Surrogate-model predictions for known or invented materials (not simulated directly):

SiO₂/HfO₂ (amorphous, oxide dipole layer with Cs/Sn = 75/25) by ML-r2SCAN (remark: a learned potential made the glass; this method failed a lab check; the HfO2 is largely crystalline) -> change in threshold voltage -1.749 V
SiO₂/HfO₂ (amorphous, oxide dipole layer with Ca/B = 75/25) by ML-r2SCAN (remark: a learned potential made the glass; this method failed a lab check; the HfO2 is largely crystalline) -> change in threshold voltage -0.719 V
SiO₂/HfO₂ (amorphous, oxide dipole layer with Ca/Gd = 50/50) by ML-r2SCAN (remark: a learned potential made the glass; this method failed a lab check; the HfO2 is largely crystalline) -> change in threshold voltage -0.694 V
SiO₂/HfO₂ (amorphous, oxide dipole layer with Pb/Tc = 75/25) by ML-r2SCAN (remark: a learned potential made the glass; this method failed a lab check; the HfO2 is largely crystalline) -> change in threshold voltage -0.723 V
SiO₂/HfO₂ (amorphous, oxide dipole layer with Ge/Nb = 50/50, Ge + Nb dose: 10.9×10¹⁴ atoms/cm²) by ML-r2SCAN (remark: a learned potential made the glass; this method failed a lab check; the HfO2 is largely crystalline) -> change in threshold voltage -0.155 V
SiO₂/HfO₂ (amorphous, oxide dipole layer with Ca/Gd = 50/50, Ca + Gd dose: 3.6×10¹⁴ atoms/cm²) by ML-r2SCAN (remark: a learned potential made the glass; this method failed a lab check; the HfO2 is largely crystalline) -> change in threshold voltage -0.694 V
a-SiO₂/bismuth oxide/a-HfO₂ heterostructure by ML-r2SCAN (remark: a learned potential made the glass; this method failed a lab check; the HfO2 is largely crystalline) -> change in threshold voltage -0.719 V
a-SiO₂/thorium oxide/a-HfO₂ heterostructure by ML-r2SCAN (remark: a learned potential made the glass; this method failed a lab check; the HfO2 is largely crystalline) -> change in threshold voltage -0.413 V
SiO₂/HfO₂ (amorphous, oxide dipole layer with Dy/Y = 75/25) by ML-r2SCAN (remark: a learned potential made the glass; this method failed a lab check; the HfO2 is largely crystalline) -> change in threshold voltage -0.388 V
SiO₂/HfO₂ (amorphous, oxide dipole layer with W/Yb = 50/50, W + Yb dose: 10.9×10¹⁴ atoms/cm²) by ML-r2SCAN (remark: a learned potential made the glass; this method failed a lab check; the HfO2 is largely crystalline) -> change in threshold voltage -0.102 V
SiO₂/HfO₂ (amorphous, oxide dipole layer with Ge/Sm = 75/25) by ML-r2SCAN (remark: a learned potential made the glass; this method failed a lab check; the HfO2 is largely crystalline) -> change in threshold voltage -0.169 V
SiO₂/HfO₂ (amorphous, oxide dipole layer with Sc/W = 75/25) by ML-r2SCAN (remark: a learned potential made the glass; this method failed a lab check; the HfO2 is largely crystalline) -> change in threshold voltage -0.123 V